compound, space group, method, energy of the lowest plasmon mode [eV]
hexagonal GaN3Ti4, "P6_3/mmc, hexagonal", ML-r2SCAN meta-GGA, 13.2
tetragonal Cu2YZr3, "P4/mmm, tetragonal", ML-r2SCAN meta-GGA, 14.3
rhombohedral Ge2PdS4, "R-3m, rhombohedral", ML-r2SCAN+rVV10, 18.9
orthorhombic Sr3Zn, "Immm, orthorhombic", ML-r2SCAN meta-GGA, 7.6
tetragonal Ni2Pd5Sb2, "P4/mmm, tetragonal", ML-r2SCAN meta-GGA, 14.8
tetragonal AuV2Zn, "P4mm, tetragonal", ML-r2SCAN meta-GGA, 13.1
tetragonal Ag2In6Sr, "P4/mmm, tetragonal", ML-r2SCAN meta-GGA, 10.5
monoclinic Al3Mg2Pd2, "C2/m, monoclinic", ML-r2SCAN meta-GGA, 15.2
monoclinic Mg9Ni3Sr, "C2/m, monoclinic", ML-r2SCAN meta-GGA, 11.1
tetragonal AuHfZr, "I4mm, tetragonal", ML-r2SCAN meta-GGA, 14.0
tetragonal AuBa2Sn, "P4/mmm, tetragonal", ML-r2SCAN meta-GGA, 9.2
IrO3, R-3c, ML-r2SCAN meta-GGA, 5.7
monoclinic Fe2Ir2Sn2Zr, "Pm, monoclinic", ML-r2SCAN meta-GGA, 17.4
orthorhombic YZn3Zr, "Cmcm, orthorhombic", ML-r2SCAN meta-GGA, 14.1
tetragonal Ir3PdZn4, "I4/mmm, tetragonal", ML-r2SCAN meta-GGA, 19.5
Cu15Zn4Si, P4/mmm, ML-r2SCAN meta-GGA, 13.1
tetragonal Be2SiSn2Tc7, "I4/mmm, tetragonal", ML-r2SCAN meta-GGA, 21.2
monoclinic BiGe2Sc2, "C2/m, monoclinic", ML-r2SCAN meta-GGA, 15.8
orthorhombic Au5CuMg2, "Pbam, orthorhombic", ML-r2SCAN meta-GGA, 12.7
Sc7Co2Ir2, Imm2, ML-r2SCAN meta-GGA, 12.7
orthorhombic AgAl7Cu2Ga8Pt2Sr4, "Amm2, orthorhombic", ML-r2SCAN meta-GGA, 13.1
trigonal AsGa4SiTi16, "P3m1, trigonal", ML-r2SCAN meta-GGA, 17.4
orthorhombic Ni5RhSc2, "Pbam, orthorhombic", ML-r2SCAN meta-GGA, 11.2
monoclinic Ba3Cu2In5MgY, "P2_1/c, monoclinic", ML-r2SCAN meta-GGA, 10.3
monoclinic CuSe4Y2, "P2_1/m, monoclinic", ML-r2SCAN meta-GGA, 13.6
monoclinic AuMg2Zn2, "C2/c, monoclinic", ML-r2SCAN meta-GGA, 11.0
La4RuRh, P21/c, ML-r2SCAN meta-GGA, 10.4
rhombohedral AgIr8Sb4Sn3, "R-3m, rhombohedral", ML-r2SCAN meta-GGA, 18.2
rhombohedral La3N8NbZn4, "R-3m, rhombohedral", ML-r2SCAN meta-GGA, 9.4
rhombohedral Pd4Pt3Y, "R-3m, rhombohedral", ML-r2SCAN meta-GGA, 15.5
trigonal AlAu2Ga2Sr, "P-3m1, trigonal", ML-r2SCAN meta-GGA, 12.4
YLaAs2, R-3m, ML-r2SCAN meta-GGA, 12.0